A fitted model's guesses

TaCrO₄ [P2₁/c] by ML-r²SCAN+U => predicted least direct gap slope with log volume 2.01 eV
SnW₂Se₆ [P1̄] by ML-r²SCAN+rVV10 => predicted least direct gap slope with log volume 1.09 eV
BaAl2(Ta2O7)2 [P-1] by ML-r2SCAN => predicted least direct gap slope with log volume -2.05 eV
Li₂MgCl₄ [P4₁22] by ML-r²SCAN+rVV10 => predicted least direct gap slope with log volume -4.29 eV
Zr2MgNbO6 [C2/c] by ML-r²SCAN+U => predicted least direct gap slope with log volume 1.09 eV
ZnGaO(RhO₃) [Ccc2] by ML-r2SCAN => predicted least direct gap slope with log volume -2.58 eV
Rb₃Y₄Tl₃Se₁₂ [P1̄] by ML-r²SCAN+rVV10 => predicted least direct gap slope with log volume 0.60 eV
In₇Co₉CuCl₃₅F₉ [C2/c] by ML-r²SCAN+U => predicted least direct gap slope with log volume 0.57 eV
Rb₂Zn₃SnCl₁₂ [R3̄m] by ML-r2SCAN => predicted least direct gap slope with log volume 0.16 eV
Ca2MnZrSe5 [Cmc21] by ML-r²SCAN+rVV10 => predicted least direct gap slope with log volume 3.23 eV
Ca₃Ni₃(AsO₄)₄ [Pbca] by ML-r2SCAN => predicted least direct gap slope with log volume -1.47 eV
NbO₄ [C2/c] by ML-r²SCAN+rVV10 => predicted least direct gap slope with log volume 0.50 eV
Sr₃ZnSe₄ [P4̄3m] by ML-r²SCAN+rVV10 => predicted least direct gap slope with log volume -0.94 eV
Y₂Tl₄Si₆O₂₁ [Cm] by ML-r2SCAN => predicted least direct gap slope with log volume -5.28 eV
Ba₅In₄O₄Se₇ [Imm2] by ML-r²SCAN+rVV10 => predicted least direct gap slope with log volume -0.99 eV
Na₂Ho₂Cr₆S₁₃ [P1̄] by ML-r2SCAN (remark: 4f levels left out) => predicted least direct gap slope with log volume 0.54 eV
Ba₂Ni(PO₄)₂ [P2₁/c] by ML-r²SCAN+U => predicted least direct gap slope with log volume -1.73 eV
Be₅Rh₂F₁₂ [C2/m] by ML-r2SCAN => predicted least direct gap slope with log volume -0.57 eV
CoCrSbO₆ [P4₂nm] by ML-r²SCAN+U => predicted least direct gap slope with log volume -0.81 eV
Sr₃NiSe₄ [Pmm2] by ML-r²SCAN+rVV10 => predicted least direct gap slope with log volume 1.22 eV
La₅Mo₂O₁₂ [C2/m] by ML-r²SCAN+U => predicted least direct gap slope with log volume 0.47 eV
Li₂BeMo₂Si₃N₈ [P6₃/mmc] by ML-r²SCAN+rVV10 => predicted least direct gap slope with log volume -0.35 eV
VSnRuO6 [P321] by ML-r²SCAN+U => predicted least direct gap slope with log volume 0.45 eV
BaLa2In2Se7 [Pbam] by ML-r²SCAN+rVV10 => predicted least direct gap slope with log volume 0.72 eV